Within ML-DFT (r2SCAN), tetragonal TiCuSn [I4/mmm] is found to have a plasma frequency of 3.4 eV. RuPd5Zn6 [Cmmm] was studied in ML-DFT (r2SCAN), where its plasma frequency equals 4.8 eV. Within ML-DFT (r2SCAN), Rh2MgAg2 [C2/m] is found to have a plasma frequency of 4.0 eV. Within ML-DFT (r2SCAN), tetragonal La24SiGe3Te18S2 [P4mm] is found to have a plasma frequency of 2.7 eV. Within ML-DFT (r2SCAN), tetragonal La20Y4Sc2AgRu [P-42m] is found to have a plasma frequency of 1.9 eV. Within ML-DFT (r2SCAN), Al2Be [I4/mmm] is found to have a plasma frequency of 9.3 eV. Within ML-DFT (r2SCAN), tetragonal NbPd14Ni [P4/mmm] is found to have a plasma frequency of 3.8 eV. Within ML-DFT (r2SCAN), tetragonal USc4B4 [I4_1/acd] is found to have a plasma frequency of 1.6 eV. Within ML-DFT (r2SCAN), orthorhombic Sn2Pt4In5 [Fmmm] is found to have a plasma frequency of 4.5 eV. Within ML-DFT (r2SCAN), monoclinic CoPd2Ga8 [C2/m] is found to have a plasma frequency of 4.5 eV. Within ML-DFT (r2SCAN), tetragonal Sc2FeAuO [P4/mmm] is found to have a plasma frequency of 3.3 eV. Sr3AlS [P2/m] was studied in ML-r²SCAN+rVV10, where its plasma frequency equals 1.9 eV. Within ML-DFT (r2SCAN), tetragonal SrCa2LaCo [P4/mmm] is found to have a plasma frequency of 2.4 eV. SrCu2Zn4 [I4/mmm] was studied in ML-DFT (r2SCAN), where its plasma frequency equals 5.3 eV. Within ML-DFT (r2SCAN), orthorhombic TiMn2Rh [Cmcm] is found to have a plasma frequency of 2.8 eV. monoclinic Zr8O3N2 [C2/m] was studied in ML-r²SCAN, from the Fermi surface, where its mean plasma frequency equals 2.3 eV.